Formula; Symmetry; Functional; Average linear CTE at 300 K (r2SCAN) [ppm/K]
Mg11Cu4In9; Cmmm; ML-r2SCAN, quasi-harmonic to first order; 21